Machine-learning estimates, not calculations

{"compound": "m-hafnium oxide", "system": "Li_Hf-Y_Hf", "method": "ML-estimated HSE06", "remark": "shallow levels aren't counted", "(1-/2-) CTL below the CBM [eV]": 4.29}
{"compound": "alpha-quartz germanium dioxide", "space_group": "#152", "system": "Ti_Ge-Mn_i", "method": "surrogate HSE06", "remark": "shallow levels aren't counted", "(2+/1+) CTL below the CBM [eV]": 2.71}
{"compound": "3C-SiC", "space_group": "F-43m", "system": "Al on Si's site next to Ti on C's site", "method": "ML-predicted HSE06", "remark": "shallow levels aren't counted", "(1+/0) CTL below the CBM [eV]": 1.16}
{"compound": "zinc-blende gallium arsenide", "system": "As_Ga-Cl_As", "method": "surrogate HSE06", "remark": "shallow levels aren't counted", "(1+/0) CTL below the CBM [eV]": 0.43}
{"compound": "wurtzite aluminum nitride", "system": "As_N-Si_Al", "method": "ML-HSE06", "remark": "shallow levels aren't counted", "(2+/1+) CTL below the CBM [eV]": 5.01}
{"compound": "theta-alumina", "space_group": "#12", "system": "F_O-Ni_i", "method": "ML-HSE06", "remark": "shallow levels aren't counted", "(1+/1-) CTL below the CBM [eV]": 0.83}
{"compound": "wurtzite zinc oxide", "system": "Y_Zn-V_Zn", "method": "surrogate HSE06", "remark": "shallow levels aren't counted", "(1+/0) CTL below the CBM [eV]": 2.2}
{"compound": "wurtzite beryllium oxide", "system": "As_O-N_O", "method": "surrogate HSE06", "remark": "shallow levels aren't counted", "(0/1-) CTL below the CBM [eV]": 5.35}